Output of a DFT surrogate for real and hypothetical materials

With ML-HSE06 + SOC, we obtain for the Ge0.71875Si0.28125/Ge0.375Si0.625 heterojunction on Ge(110) (remark: this method failed a lab check) a conduction-band offset (Si0.625Ge0.375 minus Si0.28125Ge0.71875) of -0.20 eV.
With ML-HSE06 + SOC, we obtain for the Ga0.3125In0.6875As/Cd0.3125Mg0.6875S0.0625Se0.9375 heterojunction on InP(001) (remark: this method failed a lab check) a conduction-band offset (Cd0.3125Mg0.6875S0.0625Se0.9375 minus In0.6875Ga0.3125As) of 0.78 eV.
With ML-HSE06 + SOC, we obtain for the InP0.375As0.625/InP0.625As0.375 heterojunction on InAs(001) (remark: this method failed a lab check) a conduction-band offset (InAs0.375P0.625 minus InAs0.625P0.375) of 0.11 eV.
With ML-HSE06 + SOC, we obtain for the Zn0.75Mg0.25S0.4375Te0.5625/Al0.9375In0.0625Sb heterojunction on InP(001) (remark: this method failed a lab check) a conduction-band offset (In0.0625Al0.9375Sb minus Zn0.75Mg0.25S0.4375Te0.5625) of 0.02 eV.
With ML-HSE06 + SOC, we obtain for the Sn0.125Ge0.875/Ge0.4375Si0.5625 heterojunction on Si0.5Ge0.5(001) (remark: this method failed a lab check) a conduction-band offset (Si0.5625Ge0.4375 minus Ge0.875Sn0.125) of -0.16 eV.
With ML-HSE06 + SOC, we obtain for GaAs0.125Sb0.875/In0.8125Al0.1875As0.6875Sb0.3125 on InAs(001) (remark: this method failed a lab check) a conduction-band offset (In0.8125Al0.1875As0.6875Sb0.3125 minus GaAs0.125Sb0.875) of -0.41 eV.
Calculations on the In0.25Al0.75As0.4375Sb0.5625/Hg0.5Zn0.25Mg0.25Se heterojunction on GaSb(001) with ML-HSE06 + SOC (remark: this method failed a lab check) yield a conduction-band offset (Hg0.5Zn0.25Mg0.25Se minus In0.25Al0.75As0.4375Sb0.5625) of -1.17 eV.
With ML-HSE06 + SOC, we obtain for In0.4375Ga0.5625As0.375Sb0.625/In0.25Al0.75As on In0.625Al0.375As(001) (remark: this method failed a lab check) a conduction-band offset (In0.25Al0.75As minus In0.4375Ga0.5625As0.375Sb0.625) of 0.43 eV.
With ML-HSE06 + SOC, we obtain for the InAs/In0.6875Ga0.3125As0.75Sb0.25 heterojunction on GaAs(001) (remark: this method failed a lab check) a conduction-band offset (In0.6875Ga0.3125As0.75Sb0.25 minus InAs) of 0.21 eV.
With ML-HSE06 + SOC, we obtain for InN/Al0.375Ga0.625N on AlN(0001) (remark: this method failed a lab check) a conduction-band offset (Al0.375Ga0.625N minus InN) of 1.72 eV.
With ML-HSE06 + SOC, we obtain for Zn0.875Cd0.125Se/Zn0.5625Cd0.1875Mg0.25S0.625Se0.375 on Zn0.875Hg0.125Se(001) (remark: this method failed a lab check) a conduction-band offset (Zn0.5625Cd0.1875Mg0.25S0.625Se0.375 minus Zn0.875Cd0.125Se) of 0.10 eV.
Calculations on In0.4375Al0.5625As/InAs on GaP0.3125Sb0.6875(001) with ML-HSE06 + SOC (remark: this method failed a lab check) yield a conduction-band offset (InAs minus In0.4375Al0.5625As) of -0.77 eV.